# ML estimates for known or invented materials (not calculations)

Q: What does ML-r2SCAN give for Mg8Pd3Pt4O4 (No. 12)?
A: The least unscreened plasma energy over polarisations is 1.8 eV.